Ca4V3O7 (space group R-3) by ML-PBEsol+U => static permittivity 12
Cs2VF6 (space group P-3m1) by ML-r2SCAN and HSE06 => static permittivity 7
Al3CrO6 (space group R3) by ML-r2SCAN => static permittivity 10
YTaCo2Sb2 (space group Pmn21) by ML-r2SCAN => static permittivity 26
BaHgSe (space group P4/nmm) by ML-r2SCAN => static permittivity 20
Al2GaAu9O18 (space group P21212) by ML-r2SCAN+U and HSE06 => static permittivity 8
Ac6CoAuO12 (space group P2/m) by ML-r2SCAN => static permittivity 20
ZnMnTeO6 (space group C2/c) by ML-r2SCAN+U and HSE06 => static permittivity 14
rosiaite-type MnSb2O6 by ML-r2SCAN+U and HSE06 => static permittivity 10
H28C14N3O3 (space group P1) by ML-HSE06 => static permittivity 3.8
CdMn4S5 (space group I4/m) by ML-r2SCAN => static permittivity 27
C8H8BrNO (space group P4mm) by ML-HSE06 => static permittivity 3.8
Na2AgTaS4 (space group I-4m2) by ML-r2SCAN and r2SCAN+rVV10 => static permittivity 7
CoGa2TiO6 (space group Ibca) by ML-r2SCAN+U and HSE06 => static permittivity 23
Na3Li3Zr4Sn4O24 (space group P21) by ML-r2SCAN, with HSE06's ε∞ => static permittivity 13
Ge3N4 (space group I-42m) by ML-r2SCAN and r2SCAN+rVV10 => static permittivity 10
Na12CaMg2V4O16 (space group Fm-3m) by ML-r2SCAN+U and HSE06 => static permittivity 10
Sr2HgSe3 (space group Cc) by ML-r2SCAN and r2SCAN+rVV10 => static permittivity 15
monoclinic Y2MoO6 by ML-r2SCAN => static permittivity 17
UO3 (space group Imm2) by ML-r2SCAN => static permittivity 21
CaLa2SnO6 (space group R-3) by ML-r2SCAN => static permittivity 29
Y4Sc3InO11 (space group P-3m1) by ML-r2SCAN+rVV10, with HSE06's ε∞ => static permittivity 23
Sr2Mn2C2SO8 (space group Imm2) by ML-r2SCAN and HSE06 => static permittivity 10
AmOCl (space group P4/nmm) by ML-PBEsol+U => static permittivity 17
Ba3V2S7 (space group P63) by ML-r2SCAN and r2SCAN+rVV10 => static permittivity 13
Pb2WO5 (space group C2/m) by ML-r2SCAN => static permittivity 19
Ca7NbSi4O17F (space group Pmna) by ML-r2SCAN => static permittivity 10
RbFeH4P4O14 (space group P-1) by ML-r2SCAN+U+rVV10 and HSE06 => static permittivity 5.9
RbNbB2O6 (space group Pc) by ML-r2SCAN => static permittivity 11
Nb3(As2O7)2 (space group P-1) by ML-r2SCAN+U and HSE06 => static permittivity 17
NaInZrTeSe6 (space group C2) by ML-r2SCAN+rVV10 => static permittivity 26
TiCr3CuTeO10 (space group P1) by ML-r2SCAN+U and HSE06 => static permittivity 16